Estimates for ideal, clean interfaces

P63/mmc AlTi4N3(0001) on Im-3m Na(111) was studied in ML-predicted r2SCAN+rVV10, where its interface separation energy equals 1.49 J/m^2. Pa-3 PdSb2(100) on P42/mnm RuO2(110) was studied in ML-predicted r2SCAN+rVV10, where its interface separation energy equals 1.59 J/m^2. a film of In(101) (I4/mmm) on Ta3N5(110) (Cmcm) was studied in ML-predicted r2SCAN+rVV10 (remark: this method failed a lab check: work of separation), where its interface separation energy equals 0.91 J/m^2. Within ML-predicted r2SCAN+rVV10, Fm-3m Al(100) on Fm-3m HoTe(100) is found to have an interface separation energy of 1.2 J/m^2. Tl(0001) deposited on rock salt-structured KCl(110) was studied in ML-predicted r2SCAN+rVV10 (remark: this method failed a lab check: a work of adhesion's change between two substrates), where its work of interfacial separation per unit area equals 0.33 J/m^2. a film of TiSi2(021) (Cmcm) on CoAl(110) (Pm-3m) was studied in ML-predicted r2SCAN+rVV10, where its interface separation energy equals 3.14 J/m^2. a film of YB4(100) (P4/mbm) on YSi2(11-20) (P6/mmm) was studied in ML-predicted r2SCAN+rVV10, where its interface separation energy equals 2.91 J/m^2. Fm-3m Ag(111) on P63/mmc La(0001) was studied in ML-predicted r2SCAN+rVV10, where its interface separation energy equals 2.08 J/m^2. Within ML-predicted r2SCAN+rVV10, P42/nmc ZrO2(001) on R-3m NaN3(01-12) is found to have an interface separation energy of 0.7 J/m^2. a film of BaPd(111) (Cmcm) on MoTe2(0001) (P6_3/mmc) was studied in ML-predicted r2SCAN+rVV10 (remark: this method failed a lab check: work of separation), where its interface separation energy equals 0.76 J/m^2. a film of BaAl2Te4(100) (P4/nbm) on FeSi(100) (P2_13) was studied in ML-predicted r2SCAN+rVV10, where its interface separation energy equals 0.75 J/m^2. a film of Mo5Ge3(101) (I4/mcm) on MoO2(10-1) (P2_1/c) was studied in ML-predicted r2SCAN+rVV10, where its interface separation energy equals 2.49 J/m^2. Within ML-predicted r2SCAN+rVV10, Mg(0001) deposited on tugarinovite-structured WO2(111) (remark: this method has passed no lab check, and failed one on pairs that react) is found to have a work of interfacial separation per unit area of 1.54 J/m^2. Within ML-predicted r2SCAN+rVV10, a film of NiSb(10-10) (P6_3/mmc) on WSi2(101) (I4/mmm) is found to have an interface separation energy of 1.43 J/m^2. Within ML-predicted r2SCAN+rVV10, a film of Hf3AlN(010) (Cmcm) on ThO2(110) (Fm-3m) (remark: this method failed a lab check: work of separation) is found to have an interface separation energy of 1.68 J/m^2. a film of Zr3Ge(100) (P4_2/n) on Er(10-10) (P6_3/mmc) was studied in ML-predicted r2SCAN+rVV10, where its interface separation energy equals 2.85 J/m^2. a film of PdGe(101) (Pnma) on TaNi2(112) (I4/mmm) was studied in ML-predicted r2SCAN+rVV10, where its interface separation energy equals 3.45 J/m^2. a film of Ta2Ni(101) (I4/mcm) on Hf5Al3N(10-11) (P6_3/mcm) was studied in ML-predicted r2SCAN+rVV10, where its interface separation energy equals 4.58 J/m^2. a film of ZrSi2(001) (Cmcm) on NbGa3(001) (I4/mmm) was studied in ML-predicted r2SCAN+rVV10, where its interface separation energy equals 3.03 J/m^2. Cc Cu2GeSe3(010) on F-43m GaAs(110) was studied in ML-predicted r2SCAN+rVV10, where its interface separation energy equals 1.42 J/m^2. Ru(0001) deposited on N-terminated ε-Fe2N-structured Ta2N(0001) was studied in ML-predicted r2SCAN+rVV10 (remark: this method has passed no lab check, and failed one on pairs that react), where its work of interfacial separation per unit area equals 2.92 J/m^2. Within ML-predicted r2SCAN+rVV10, a film of HfSiS(001) (P4/nmm) on Na(110) (Im-3m) is found to have an interface separation energy of 0.75 J/m^2. a film of PrOCl(001) (P4/nmm) on BaTiO3(110) (P4mm) was studied in ML-predicted r2SCAN+rVV10, where its interface separation energy equals 0.77 J/m^2. Within ML-predicted r2SCAN+rVV10, Ag(111) deposited on aluminium diboride-structured YB2(10−11) (remark: this method has passed no lab check, and failed one on pairs that react) is found to have a work of interfacial separation per unit area of 2 J/m^2.